{"compound": "TlAgV2O6", "space_group": "C2/c", "method": "ML-DFT (r2SCAN)", "remark": "without LO-TO splitting", "top zone-centre optical mode [cm⁻¹]": 951}
{"compound": "ScSi23", "space_group": "No. 223", "method": "ML-DFT (r2SCAN)", "remark": "without LO-TO splitting", "top zone-centre optical mode [cm⁻¹]": 490}
{"compound": "Ti3AlC4", "space_group": "No. 221", "method": "ML-DFT (r2SCAN)", "remark": "without LO-TO splitting", "top zone-centre optical mode [cm⁻¹]": 635}
{"compound": "Gd2Ti3Fe12I6O42", "space_group": "No. 16", "method": "ML-r2SCANh", "remark": "without LO-TO splitting", "top zone-centre optical mode [cm⁻¹]": 827}
{"compound": "Tl2Np2O7", "space_group": "No. 12", "method": "ML-DFT (r2SCAN)", "remark": "without LO-TO splitting", "top zone-centre optical mode [cm⁻¹]": 760}
{"compound": "OsSi2P4", "space_group": "No. 4", "method": "ML-DFT (r2SCAN)", "remark": "without LO-TO splitting", "top zone-centre optical mode [cm⁻¹]": 546}
{"compound": "lithium aluminum diselenide", "space_group": "No. 2", "method": "ML-r2SCAN+rVV10", "remark": "without LO-TO splitting", "top zone-centre optical mode [cm⁻¹]": 446}
{"compound": "Ba4Ga2SiMoO12", "space_group": "Cmcm", "method": "ML-DFT (r2SCAN)", "remark": "without LO-TO splitting", "top zone-centre optical mode [cm⁻¹]": 946}